Properties predicted by machine learning for possibly hypothetical materials.

NaB(SeO4)2 (C2/m) | ML-G0W0@HSE06 with spin-orbit coupling | estimated electronic band gap: 7.63 eV